Estimates, from a fitted model

Columns: ML-estimated fundamental band gap [eV]; ML-estimated heat of formation [eV/atom]; ML-estimated thermal conductivity [W/(m K)]; ML-estimated dielectric constant
Cd3Co2Si3O12: 3.11, -2.19, 3.3, 10
CsFeW2O8: 2.61, -2.14, 2.3, 10
Rb2Sn0.9884Te0.0116Cl6: 4.13, -1.74, 0.9, 6.6
Sr2Ca(LaO3)2: 5.14, -3.40, 1.6, 26
CsBr0.75I0.25: 6.50, -2.03, 0.77, 6.5
rhombohedral K3MoO3F3 [#146]: 4.43, -2.57, 1.4, 6.6
Sn0.12Te0.28Pb0.88Se0.72: 0.12, -0.45, 1.0, 350
Zn0.1Mg0.9P2O6: 8.21, -2.69, 4.0, 5.6
Mg3Fe0.15Ir0.85N3: 1.21, -0.69, 6.7, 13
TaAgS7Se2: 1.62, -0.39, 1.2, 10
ScCuCa0.047Ce0.003O2: 3.94, -2.67, 5.2, 12
Sr0.92Ca0.08ClF: 7.92, -3.60, 1.7, 8
tetragonal Ag2GaBiS4 [#82]: 1.61, -0.42, 0.41, 19
EuCu1.98Ag0.02GeS4: 2.26, -0.98, 1.3, 11
orthorhombic Ca0.9La0.1SnO3 [#62]: 4.59, -2.65, 3.6, 17
CaMg3SiC: 0.99, -0.25, 3.8, 24
K9In13S24: 2.87, -1.08, 1.8, 10
K5InO4: 2.95, -1.56, 2.1, 9
Cs0.7K0.3GeTaS5: 1.97, -0.99, 0.8, 22
LaBiTe3: 0.17, -0.94, 0.80, 58
SbAsPb0.75Nb0.25S4: 1.58, -0.36, 0.64, 78
DyTaO3.8Si0.2: 4.32, -3.47, 2.3, 18
Sr5Cr5O14: 0.95, -2.68, 3.8, 21
PdS1.4O0.6: 1.28, -0.40, 10, 11